Estimates, from a fitted model

# ML-estimated elastic constant C33 [GPa]
CaIF | 21
NaNi2O8Rb3 | 71
BaGa₂Te₄ | 49
W₂Rh₂HoN | 400
Tb₂S₂O₇ (P4₂/ncm, no. 138) | 200
BaAg2O2 | 140
Cs3Ga2I9 (P63/mmc) | 21
calcium hydride fluoride (P4/nmm, no. 129) | 110
Au₂Hf (P6₂22, no. 180) | 270
HoNi2B2N | 320
NiC₆ | 350
Sr₄IF₇ | 70
SnSrSeS | 73
Mg0.029Hf0.029Sn0.0471Al0.8949N | 330
Al₂.₁Ga₀.₉Si₀.₀₀₀₃N₃ | 380
GdIO | 44
KCsS | 33
YB₂Os₂ (I4/mmm, no. 139) | 320
Mn₃.₅₈Sn₀.₄₂ | 170
Pd₃Rb | 140
Mn₂Gd₃Se₂ClO₄ | 110
NiBrF (P4/nmm, no. 129) | 38
Cs₂Na₁₀H₆W₃N₁₂ | 66
NiLi₂F₆ | 90
K3AgCr2O8 | 57
Mg0.6Sr0.4B2 | 240
TiSiO4 | 350
Pb₂K₃Ca₂F₁₅ | 57
Mg0.035Zr0.035Al0.8742Ga0.0558N | 340
Pb₅PdLa | 90
Ba₃BP₃ | 75
germanium carbide | 410